Machine-learning estimates, not calculations

| formula | functional | work of separation [J/m²] |
|---|---|---|
| Fd-3m HfMo2(100) on Cmcm Y3Ge4(001) | surrogate r2SCAN+rVV10 | 3.8 |
| Pnma Sb2S3(100) on P63/mmc GaSe(0001) | surrogate r2SCAN+rVV10 | 0.2 |